Machine-learning estimates, not calculations

We ran estimated hybrid DFT (HSE06) on a Si–vacancy defect pair (SiO–VO) in HfO2 (space group #29) (remark: shallow levels aren't counted) and found that its E(4+/2+) - E_VBM is 2.49 eV.
When a P–Cl defect pair (P_Ga–Cl_i) in GaN is calculated with estimated hybrid DFT (HSE06) (remark: shallow levels aren't counted), the E(2+/+) - E_VBM is 1.54 eV.
When a Pd–Si defect pair (PdC–SiC) in 4H-SiC (space group #186) is calculated with ML-hybrid DFT (HSE06) (remark: shallow levels aren't counted), the E(+/0) - E_VBM is 1.43 eV.
We ran ML-estimated hybrid DFT (HSE06) on a Cl–La defect pair (ClO–LaMg) in MgO (remark: shallow levels aren't counted) and found that its E(2+/+) - E_VBM is 6.29 eV.
We ran ML-predicted hybrid DFT (HSE06) on a Si–C defect pair (Si_Ge–C_i) in Ge (remark: shallow levels aren't counted) and found that its E(+/0) - E_VBM is 0.04 eV.
When a Ca–Mn defect pair (CaAl–MnAl) in AlN is calculated with ML-hybrid DFT (HSE06) (remark: shallow levels aren't counted), the E(-/2-) - E_VBM is 3.11 eV.
We ran ML-predicted hybrid DFT (HSE06) on F on O's site next to interstitial vanadium (V, which isn't a vacancy) in InGaZnO4 (space group P2/m) (an ordered alloy) (remark: shallow levels aren't counted) and found that its E(2+/+) - E_VBM is 2.47 eV.
When a Ta–Ti defect pair (TaZr–TiZr) in monoclinic ZrO2 (space group #14) is calculated with ML-predicted hybrid DFT (HSE06) (remark: shallow levels aren't counted), the E(2+/+) - E_VBM is 0.21 eV.
We ran ML-estimated hybrid DFT (HSE06) on a Li–Na defect pair (Li_i–Na_i) in Si (remark: shallow levels aren't counted) and found that its E(2+/0) - E_VBM is 0.98 eV.
When Mg on C's site next to interstitial N in C (space group Fd-3m) is calculated with surrogate hybrid DFT (HSE06) (remark: shallow levels aren't counted), the E(0/-) - E_VBM is 2.85 eV.
When a B–Sn defect pair (BGa–SnGa) in beta-Ga2O3 (space group #12) is calculated with ML-predicted hybrid DFT (HSE06) (remark: shallow levels aren't counted), the E(2+/+) - E_VBM is 0.24 eV.
When a Be–Mg defect pair (BeAl–MgAl) in alpha-Al2O3 is calculated with ML-estimated hybrid DFT (HSE06) (remark: shallow levels aren't counted), the E(0/-) - E_VBM is 1.35 eV.
When a Ga–Na defect pair (GaSi–NaSi) in low quartz (SiO2) is calculated with surrogate hybrid DFT (HSE06) (remark: shallow levels aren't counted), the E(-/2-) - E_VBM is 3.01 eV.
When a Be–F defect pair (BeB–FN) in cubic BN is calculated with ML-predicted hybrid DFT (HSE06) (remark: shallow levels aren't counted), the E(+/0) - E_VBM is 4.29 eV.
When Ag on Si's site next to interstitial O in β-Si3N4 (space group P63/m) is calculated with surrogate hybrid DFT (HSE06) (remark: shallow levels aren't counted), the E(3-/4-) - E_VBM is 3.61 eV.